Neural-network predictions for known or invented materials (not first-principles results).

trigonal PtSe2(0001) deposited on tetragonal ZnF2(100) by ML-r2SCAN+rVV10 with HSE06 band edges (remark: this method failed a lab check) -> Schottky barrier to the conduction band 1.1 eV
a-ZrO2 with an AuIr metal gate by ML-DFT-r2SCAN (remark: a learned potential made the glass) -> unrelaxed Wad 0.8 J m-2
Ca6Mn3Cu4P9Ir8 (P-4m2) by ML-DFT-r2SCAN -> predicted energy gap 0.0 eV
P63/mmc ZrNi3(0001) on F-43m ZnSe(100) by ML-r2SCAN+rVV10 (remark: this method failed a lab check) -> ideal work of separation 2.1 J m-2
1L MoSe2 in contact with TiS2 by ML-r2SCAN+rVV10 -> work per unit area to rigidly separate the interface 0.3 J m-2
film of YIn on BAs(001) by ML-r2SCAN with HSE06 band edges (remark: this method failed a lab check) -> Schottky barrier to the conduction band 1.1 eV
As1 Li6 O8 V1 (R3c, No. 161) by ML-DFT-r2SCAN -> me* 8 m_e
β-(InxGa1−x)2O3 (x = 0.125)/β-(AlxGa1−x)2O3 (x = 0.625) interface (substrate: β-Al0.75Ga1.25O3(001)) by an ML model of a dielectric-dependent hybrid + SOC (remark: this method failed a lab check) -> valence band discontinuity ΔEv (positive if higher in β-In0.25Ga1.75O3) 0.3 eV
Ag1 In3 P2 Te2 (P-4m2, No. 115), (114)-oriented surface, from the bulk band edges by ML-DFT-HSE06 -> valence band maximum below the vacuum level 5.2 eV
arsenic-antimony-selenium glass (16 at.% As, 38 at.% Sb and 46 at.% Se) by ML-r2SCAN+D3 (remark: a learned potential made the glass) -> E_form -0.1 eV/atom
film of rhombohedral KHoS2(0001) on hexagonal K3As(0001) by ML-r2SCAN+rVV10 with HSE06 band edges (remark: 4f levels left out) -> valence band discontinuity ΔEv (positive if higher in KHoS2) -1.8 eV
P6/mmm VB2(10-11) on P63/mmc PtSb(10-10) by ML-r2SCAN+rVV10 (remark: this method failed a lab check) -> ideal work of separation 1.5 J m-2
Ru3Sn (Pm-3m), (111) surface by ML-DFT-r2SCAN -> electron work function 4.7 eV
Zn2GeO3 (P21), (100) surface by ML-DFT-r2SCAN -> E_surf 0.4 J m-2
body-centered cubic K(110)/trigonal Pr2O2S(0001) interface, coincidence cell 2 by ML-r2SCAN+rVV10 (remark: this method failed a lab check) -> ideal work of separation 0.3 J m-2
LaNbSn3 (P63/mmc) by ML-DFT-r2SCAN -> ΔEf -0.5 eV/atom
polonium dioxide (PoO2) (I-42d, No. 122) by ML-DFT-r2SCAN -> elastic shear modulus 37 GPa
Te-Ti-La-O glass (cation ratio Te:Ti:La = 66:18:16) by ML-r2SCAN with HSE06's shift (remark: a learned potential made the glass; this method failed a lab check) -> predicted band gap energy by the Tauc method 3.7 eV
Fe3Os on amorphous ZrO2 by ML-DFT-r2SCAN (remark: a learned potential made the glass) -> unrelaxed Wad 2.4 J m-2
Cr(110) bonded to LiTaO3(11−20) by ML-r2SCAN+rVV10 (remark: this method failed a lab check) -> ideal work of separation 2.2 J m-2
Bi2 K3 S6 U1 (C2/m, No. 12) by ML-r2SCAN+rVV10 -> me* 0.9 m_e
Ga3AlP4 (I-42m), Ge on P's site by ML-r2SCAN with HSE06 band edges (remark: further charges may be stable) -> (0/−) CTL above the VBM 0.5 eV
β-Al1.5In0.5O3/β-Al0.5In0.5GaO3 on β-Ga2O3(−201) by an ML model of a dielectric-dependent hybrid + SOC (remark: this method failed a lab check) -> conduction band discontinuity ΔEc (positive if higher in β-Al0.5In0.5GaO3) -0.9 eV
Mo3 S3 Y1 (P63/m, No. 176), Y/Mo site exchange, charge: 0 by ML-r2SCAN+rVV10 -> swap energy ΔE_swap for two nearby atoms 5.1 eV